ML-r2SCAN with hybrid band edges gives amorphous Hf0.7Tm0.3O1.85 on monolayer WS2 (remark: a learned potential made the glass; this method failed a lab check; 4f levels left out) an electron tunneling barrier of 2.3 eV.
ML-r2SCAN gives La₂YGe₂ in P4/mbm an electrical resistivity at 300 K of 122 uOhm cm.
ML-r2SCAN gives Cu3Mo on amorphous Al2O3 with 2 O/nm² between them (remark: a learned potential made the glass; this method failed a lab check) an EWF of 4.5 eV.
ML-DD-RSH-CAM gives O vacancy in YGaO3 in Pnma (remark: further charges may be stable) a (+1/0) level relative to the valence band maximum of 4.6 eV.
ML-r2SCAN and r2SCAN+rVV10 gives CaIn₂Te₄ in I4̄ a high-frequency dielectric constant of 7.0.
ML-r2SCAN predicts that Al₂O₃ with an Os₃Ru metal gate (remark: a learned potential made the glass) has a rigid work of separation of 1.7 J/m2.
ML-r2SCAN gives Co₄GeSi in P3m1 a ΔEf of -0.1 eV atom⁻¹.
ML-r2SCAN+rVV10 gives GaTe monolayer on a Ru(112̄0) electrode an unrelaxed W_sep of 2.3 J/m2.